CaCuScTe₃ [P2₁/m] by ML-r²SCAN+rVV10 shifted to the HSE06 gap -> maximum theoretical PV efficiency for a 0.5-micrometer-thick absorber (direct absorption only) 16.2 %